Neural-network predictions for materials that may not exist:

1. RuSn10Ga8Mg (P-4m2): ML-r2SCAN meta-GGA smallest principal plasma frequency 1.71 eV
2. Fe3Au3Pt2 (P63/m): ML-r2SCAN meta-GGA smallest principal plasma frequency 4.11 eV
3. IrMg2 (I4/mmm): ML-r2SCAN meta-GGA smallest principal plasma frequency 4.90 eV
4. Cs2CaSr3 (C2/m): ML-r²SCAN+rVV10 smallest principal plasma frequency 1.64 eV
5. Ta3Ga8 (C2/m): ML-r2SCAN meta-GGA smallest principal plasma frequency 2.48 eV
6. SnGaV (P-62m): ML-r2SCAN meta-GGA smallest principal plasma frequency 1.93 eV
7. MnNb4V (P4/mmm): ML-r2SCAN meta-GGA smallest principal plasma frequency 3.67 eV
8. ZnAl4Pt3La2 (P-4m2): ML-r2SCAN meta-GGA smallest principal plasma frequency 2.54 eV
9. Zn4Pt3 (Cmcm): ML-r2SCAN meta-GGA smallest principal plasma frequency 4.66 eV
10. AlPt6Zn (P4/mmm): ML-r2SCAN meta-GGA smallest principal plasma frequency 5.52 eV
11. Sn3Ag6As4P2 (I4/mmm): ML-r2SCAN meta-GGA smallest principal plasma frequency 2.49 eV
12. Ni6Pt2Mg (P-6): ML-r2SCAN meta-GGA smallest principal plasma frequency 3.99 eV
13. CaPdIrAs2 (C2/c): ML-r2SCAN meta-GGA smallest principal plasma frequency 2.75 eV
14. Zn3Pd4MgBa2 (P-4m2): ML-r2SCAN meta-GGA smallest principal plasma frequency 3.28 eV
15. Al8Mg5La2O4 (P422): ML-r2SCAN meta-GGA smallest principal plasma frequency 1.41 eV
16. ReW3Si8 (Cmmm): ML-r2SCAN meta-GGA smallest principal plasma frequency 2.19 eV